| Formula | Symmetry | Case | Functional | Remark | Result |
|---|---|---|---|---|---|
| LiMg5In4 | P-1 | - | ML-r2SCAN meta-GGA | - | density 4.37 g/cm³ |
| MgNiAs | Pnma | - | ML-r2SCAN meta-GGA | - | Poisson ratio 0.304 |
| Co4Ni4Rh | I4/mmm | - | ML-r2SCAN meta-GGA | - | lowest plasmon 11.4 eV |
| Sr2PdPt4Sb3 | P-4m2 | - | ML-r2SCAN meta-GGA | - | highest plasma frequency 4.50 eV |
| Ga(010)–NiSi(111) interface | - | - | ML-r2SCAN+rVV10 | this method failed a lab check | work of adhesion (at most twice the metal's surface energy) 2.28 J/m² |
| Zn3V2Si4O14 | C2/c | - | ML-HSE06 hybrid DFT | - | estimated least direct gap 3.09 eV |
| ordered CdGeSb0.5P1.5 | P2 | for T = 300 K | ML-r2SCAN+rVV10 | - | lattice thermal diffusivity 4.7 mm²/s |
| MgGd2O4 | Fd-3m | - | ML-GW (G₀W₀@r2SCAN) | - | estimated band gap with spin-orbit coupling 5.67 eV |
| Dy2Y4O9 | P21212 | - | ML-r2SCAN meta-GGA | - | zero point energy 58.1 meV/atom |
| KrF2(101)/Li3NbO4(100) junction | - | - | ML-r2SCAN+rVV10 | - | interface dipole 1.40 eV |
| La9Co2RhO21 | C2/m | - | ML-r2SCAN+U | - | vibrational free energy (600 K) -78 meV/atom |
| Sc5W4In | P4/mmm | - | ML-r2SCAN meta-GGA | - | Poisson ratio 0.303 |
| Ag(001)–VSi-terminated V3Si(001) interface | - | - | ML-r2SCAN+rVV10 | - | spacing 1.96 Å |
| VMnNiPt | Pmmm | - | ML-r2SCAN meta-GGA | - | mean sound speed 3.39 km/s |
| Ag(XeF2)2(PF6) | I4/mcm | - | ML-r2SCAN+rVV10 | - | distance to the next valence band 0.004 eV |
| 52.8SnO2-34.8TiO2-12.4Al2O3 glass (mol%) | - | - | ML-r2SCAN+rVV10 | a learned potential made the glass | mean coordination of the cations 5.56 |